# A fitted model's guesses for known or invented materials

Ba4Hf3O10 (space group I4/mmm, #139)
functional: ML-DD-RSH-CAM with spin-orbit coupling
estimated bandgap: 6.45 eV

O6PdTa2 (space group C2/c, #15)
functional: ML-DD-r2SCANH with spin-orbit coupling
estimated bandgap: 2.92 eV

SrNb3S6 (space group I-43m)
functional: ML-HSE06
estimated bandgap: 0.00 eV

Rb3Be2F8 (space group R-3m)
functional: ML-HSE06
estimated bandgap: 0.00 eV

Ba9Lu12O23Se3 (space group C2/m, #12)
functional: ML-HSE06
estimated bandgap: 1.19 eV

Tl7CrF24 (space group P4/mbm)
functional: ML-GW (G₀W₀@r2SCAN)
estimated bandgap: 2.73 eV

BaF5In (space group P21, #4)
functional: ML-HSE06
estimated bandgap: 6.91 eV

PrCoPN (space group P4/nmm)
functional: ML-HSE06
remark: 4f levels left out
estimated bandgap: 0.00 eV